Surrogate-model predictions

According to ML-estimated DFT (r2SCAN), V_Zn-mediated Mn_Zn diffusion in zinc telluride in No. 216 (zinc-blende, q=-1) has a migration barrier of 1.32 eV. According to ML-DFT (r2SCAN), vanadium migration by the interstitial mechanism in SiC in P63mc (4H, charge 0) has a migration barrier of 2.8 eV. According to ML-estimated DFT (r2SCAN), V_C-mediated Ca_C diffusion in carbon in No. 227 (diamond-cubic, q=-4) has a migration barrier of 7.53 eV. At the surrogate DFT (r2SCAN) level, interstitial gallium diffusion in red copper oxide in No. 224 (cuprite, q=+1) shows a migration barrier of 0.58 eV. According to ML-estimated DFT (r2SCAN), interstitial chromium diffusion in aluminum(III) oxide in No. 167 (corundum, q=+2) has a migration barrier of 3.82 eV.